Estimates, from a fitted model

# ML-estimated index of refraction; ML-estimated static relative permittivity; ML-estimated Debye temperature [K]; ML-estimated band-gap energy [electronvolts]
CsBa2Mg2F9 = 1.5, 9.0, 305, 9.37
CoBaKF₆ = 1.5, 8.0, 268, 2.90
CaAs₄O₆Br = 2.0, 10.8, 273, 3.74
MnH₁₂N₂Cl₄O₂ = 1.6, 6.1, 309, 5.00
CdS₀.₉₅Se₀.₀₅ = 2.4, 9.0, 215, 2.35
CoLi₄Cl₆ = 1.7, 6.5, 303, 3.86
ClH₄PO₃ = 1.5, 4.34, 258, 7.11
Mg₃Ga₂O₁₂Si₃ = 1.7, 12.5, 696, 6.67
Sr₂K₂S₃O₁₂ = 1.6, 8.4, 344, 7.57
WMgLa₂O₆ = 2.0, 19.9, 419, 0.95
TlZnNa₂F₇ = 1.5, 7.8, 279, 4.75
CuZnO₂ = 2.4, 12.4, 386, 1.86
Fe₁.₀₅V₀.₀₀₈₅Sc₀.₀₀₁₅Ge₀.₉₆H₆O₆ (P4₂/n) = 1.7, 8.9, 507, 3.03
CoNa₂Br₄ (Pnma) = 1.7, 6.4, 176, 3.37
Li3C6CrN6 (P-1) = 1.6, 5.5, 295, 3.52
AlTiCaSbO₇ = 2.0, 23.6, 584, 3.66